## Y16Sc10In3Si11Sn4 (space group Cm, #8)
ML-r2SCAN results
plasmonic quality −ε1/ε2 at 633 nm: 0.01

## AcIn6Ni6Au3 (space group I4/mmm, #139)
ML-r2SCAN results
resistivity times mean free path along best axis: 12.5 ×10⁻¹⁶ Ω m²

## Li2PtAl (space group F-43m)
ML-r2SCAN results
interband ε2 (5 eV): 4.00

## YMoN3 (space group C2/c, #15)
ML-r2SCAN results
vibrational free energy (200 K): 61.8 meV/atom